# Estimates from a network trained on simulations for possibly hypothetical materials (not calculations)

When Ca<sub>4</sub>Ni<sub>3</sub>O<sub>10</sub> [P2<sub>1</sub>/c] is calculated with ML-r2SCAN, the modulus of rigidity is 66 GPa.

When ordered Hf<sub>0.5</sub>Zr<sub>0.5</sub>V<sub>2</sub> [F-43m] is calculated with ML-r2SCAN, the modulus of rigidity is 15.3 GPa.

When Pd<sub>5</sub>Se<sub>6</sub>Tl<sub>3</sub>V [Pmmn] is calculated with ML-r²SCAN+rVV10, the modulus of rigidity is 12.1 GPa.

When MgTcNiB2 [Pmc21] is calculated with ML-PBEsol, the modulus of rigidity is 95 GPa.

We ran ML-r²SCAN+U on Pd8Ni2ZrO20 [C2/m] and found that its modulus of rigidity is 50 GPa.

We ran ML-r2SCAN on Bi<sub>2</sub>In<sub>3</sub>S<sub>9</sub>Tl [P-1] and found that its modulus of rigidity is 17.0 GPa.

We ran ML-r2SCAN on In<sub>12</sub>Mg<sub>3</sub>Sn [P4/mmm] and found that its modulus of rigidity is 7.1 GPa.

When As<sub>9</sub>Sn<sub>10</sub>Te<sub>11</sub> [C2/m] is calculated with ML-r²SCAN+rVV10, the modulus of rigidity is 18.9 GPa.

When ClHYb [P4/nmm] is calculated with ML-r2SCAN, the modulus of rigidity is 32.1 GPa.

When Fe<sub>2</sub>LaMn<sub>3</sub>P<sub>4</sub>Rh [Imm2] is calculated with ML-r2SCAN, the modulus of rigidity is 65 GPa.

When PbSe<sub>2</sub>Zn [P3m1] is calculated with ML-r²SCAN+rVV10, the modulus of rigidity is 18.9 GPa.

We ran ML-r²SCAN+rVV10 on ordered Ba<sub>1.5</sub>Sr<sub>0.5</sub>AlGeN [Cm] and found that its modulus of rigidity is 26.0 GPa.

When sodium metastannate (Na<sub>2</sub>SnO<sub>3</sub>) [C2/m] is calculated with ML-r²SCAN+rVV10, the modulus of rigidity is 64 GPa.

When Al<sub>12</sub>O<sub>17</sub> [Cm] is calculated with ML-r2SCAN, the modulus of rigidity is 103 GPa.

When Mn<sub>2</sub>P<sub>2</sub>PdSiTi<sub>3</sub> [R3] is calculated with ML-r²SCAN+rVV10, the modulus of rigidity is 95 GPa.

When Fe<sub>3</sub>Ge<sub>2</sub>Ni [P-6m2] is calculated with ML-r2SCAN, the modulus of rigidity is 57 GPa.

We ran ML-r²SCAN+rVV10 on Sn4Sb2Te [R-3m] and found that its modulus of rigidity is 26.4 GPa.

When NSr<sub>2</sub>Ta [P4/mmm] is calculated with ML-r²SCAN+rVV10, the modulus of rigidity is 23.5 GPa.

When Hf<sub>3</sub>Mg<sub>3</sub>N<sub>16</sub>Sc<sub>10</sub> [Cm] is calculated with ML-r2SCAN, the modulus of rigidity is 159 GPa.

We ran ML-r2SCAN on Ge<sub>2</sub>Rh<sub>3</sub>SiTi<sub>3</sub> [P-62m] and found that its modulus of rigidity is 87 GPa.

We ran ML-r2SCAN on NaPbPO4 [Pnma] and found that its modulus of rigidity is 25.4 GPa.

When Al<sub>13</sub>As<sub>5</sub>Sb<sub>8</sub> [I-4] is calculated with ML-r2SCAN, the modulus of rigidity is 35.7 GPa.

When AmBa<sub>2</sub>O<sub>6</sub>Ti [P4/mmm] is calculated with ML-r2SCAN, the modulus of rigidity is 82 GPa.

When BeGe<sub>3</sub>HfSeZr [Cmcm] is calculated with ML-r2SCAN, the modulus of rigidity is 79 GPa.